Estimates, from a fitted model

Columns: ML-estimated average atomic volume [Å³]; ML-estimated bulk modulus K [gigapascals]; ML-estimated linear thermal expansion coefficient [10⁻⁶/K]
Pb$_3$V$_4$O$_{13}$, 14.0, 69, 12.6
Bi$_3$Hg$_{14}$GaI$_2$O$_{14}$, 20, 48.2, 18.0
Cs$_4$GeSe$_4$, 39, 14.5, 29.2
W$_{0.8}$N$_{0.2}$Se$_2$ (space group P-6m2, no. 187), 21, 47.0, 10.6
Rb$_2$Sb$_2$Pt, 35, 20.1, 30.1
FeH$_6$Al$_6$S$_2$N$_2$Cl$_2$, 14.5, 37.7, 12.5
Cu$_{12}$Bi$_4$S$_{13}$, 19.3, 43.5, 13.6
PrZr2O4, 13.7, 156, 9.0
CrCaSbAs$_2$O$_7$ (space group I4$_1$/a, no. 88), 14.5, 56, 13.3
SbH5, 15.3, 5.2, 31.0
Zn$_4$Ho$_8$Sr$_5$O$_{21}$, 13.4, 133, 11.9
Cd$_4$GdB$_3$S$_{10}$, 21, 47.4, 9.8
GaFeGe$_2$O$_7$, 11.4, 133, 5.9
NiVTaSe$_6$, 20, 44.9, 14.7
Ag$_2$AlSe$_2$S, 23, 51, 8.1
MoHf$_2$Te$_3$O$_{13}$ (space group P2$_1$/c, no. 14), 14.4, 48.9, 10.7
Na$_3$P$_2$H$_{10}$CBr$_2$O$_{11}$, 11.7, 26.0, 28.1
Cr$_{21}$Rb$_6$Se$_{34}$Cl, 22, 50, 14.8
CaH$_4$O$_4$F$_2$, 10.2, 27.9, 24.5
Ca$_2$As$_3$Pb$_3$BrO$_{12}$, 15.5, 62, 14.5
C3H9AlPF3, 10.7, 9.6, 28.3
Ba$_{1.8}$Sr$_{1.2}$V$_2$O$_8$, 15.2, 73, 15.0
Sn$_4$NiEuSi$_2$, 22, 70, 14.3
O6H7Cl4BiSb, 14.6, 18.9, 25.6
EuNaAs$_2$H$_2$O$_8$, 12.2, 61, 11.7
MgBa$_2$C$_2$Cl$_2$O$_6$, 16.5, 49.3, 19.4
AlAgSeS, 22, 63, 6.7
Ag$_5$H$_8$C$_6$Se$_2$N$_3$O$_{11}$ (space group C2/m, no. 12), 11.7, 27.1, 23.3
GaTb$_6$Br$_{10}$ (space group P-1, no. 2), 31, 26.3, 22.7
H$_4$PbTi$_3$BrO$_2$, 12.7, 48.9, 16.8
V$_3$Ca$_9$B$_4$N$_3$O$_{27}$, 12.4, 67, 13.2
CrC$_3$O$_3$ (space group P2$_1$/c, no. 14), 14.7, 32.6, 10.4